Estimates, from a fitted model

Table. ML-estimated lattice part of the thermal conductivity [W/(m K)].
NBiSO, 2.21
Ca<sub>0.91</sub>Ni<sub>13.09</sub>P<sub>7</sub> (calcium nickel phosphide), 3.34
NaMgP (sodium magnesium phosphide), 2.90
TeOP, 2.38
Pt<sub>0.99</sub>Rh<sub>0.01</sub>As<sub>2</sub> (platinum rhodium arsenide), 19.0
YTlO2, 2.67
LaPr<sub>3</sub>(AuP)<sub>8</sub>, 1.75
Pb<sub>0.9</sub>Ag<sub>0.1</sub>Se (lead silver selenide), 0.59
AgO<sub>4</sub>Tl<sub>2</sub>Zr, 2.36
Ca<sub>0.98</sub>Fe<sub>3.5</sub>Ni<sub>0.5</sub>Sb<sub>12.08</sub> (calcium iron nickel antimonide), 1.46
YbEu2Sb2, 1.58
NaCaZn<sub>3</sub>P<sub>3</sub> (sodium calcium zinc phosphide), 2.55
Nb<sub>0.17</sub>Ba<sub>0.68</sub>NiAs (niobium barium nickel arsenide), 2.90
CoAg<sub>0.94</sub>Ge<sub>0.06</sub> (cobalt silver germanide) (P2<sub>1</sub>3), 3.30
EuBi2Ru2, 2.42
Mn2Fe0.2Co1.8P2, 6.9
Si<sub>2</sub>SeOs, 11.4
SnBiTe<sub>3</sub> (tin bismuth telluride) (R-3), 0.61
In0.97Ga0.03As, 13.3
Pr<sub>2</sub>GeTe<sub>4</sub>, 0.74
Cs<sub>3</sub>Si<sub>2</sub>Sb<sub>3</sub>Se<sub>10</sub>, 0.51
Sr5AlGe2As7, 1.17
PrCo1.75Rh0.05As2, 4.66
Ti<sub>5</sub>AlAs<sub>2</sub> (titanium aluminum arsenide), 8.8
YbKSb (ytterbium potassium antimonide) (P6<sub>3</sub>/mmc), 1.49
FeTeAs2, 4.53
BeCuInSe<sub>3</sub> (beryllium copper indium selenide), 4.27
AgZn<sub>3</sub>GaTe<sub>5</sub> (silver zinc gallium telluride), 2.38
CuTe<sub>2</sub>Ge, 4.49
Sr<sub>3</sub>TmBSb<sub>4</sub>, 0.99
CoSn0.86Ge0.14, 3.29
HgSnNa2Te4, 0.331